Estimated by a model fitted to DFT

1. β-Si3N4, first-neighbour pair formed by C at a site normally held by Si and one C atom in an interstitial position: estimated HSE06 (remark: shallow levels aren't counted) (+1/0) level measured from the valence band maximum 1.99 eV
2. c-In2O3, single H interstitial adjacent to one Be atom in place of a host In atom: ML-HSE06 (remark: shallow levels aren't counted) position of the +1/0 level above the VBM 0.69 eV
3. monoclinic HfO2, Li_i-O_i pair: ML-predicted HSE06 association energy for Li_i(+1) + O_i(0) → Li_i–O_i(+1) 0.25 eV
4. GaAs, Pd interstitial carrying total charge +2, zinc-blende: ML-predicted HSE06 rate-limiting migration barrier 0.77 eV
5. diamond-cubic Ge (Fd-3m), As on Ge's site next to interstitial Co: estimated HSE06 (remark: shallow levels aren't counted) +1/0 thermodynamic level (from VBM) 0.61 eV
6. zinc-blende ZnS, 0 state of Te interstitial: ML-HSE06 rate-limiting migration barrier 0.74 eV
7. alpha-Al2O3 (R-3c), complex of Hf replacing an Al atom and Sc substituting for Al: surrogate HSE06 binding energy of the pair in charge state 0 0.59 eV
8. hexagonal La2O3 (P-3m1), selenium on the oxygen site next to substitutional zinc on the lanthanum sublattice: ML-HSE06 binding energy (positive if they attract) (Se_O(+4) + Zn_La(-1) → Se_O–Zn_La(+3)) 2.57 eV